1. ZrMgLi2Se4 [#10]: ML-r2SCAN meta-GGA electron effective mass 0.5 electron masses
2. Gd2Sn2O7 (gadolinium stannate) [#227], pair of Gd_Sn and Sn_Gd antisite defects, charge: 0: ML-r2SCAN meta-GGA energy to exchange two nearby atoms 3.1 eV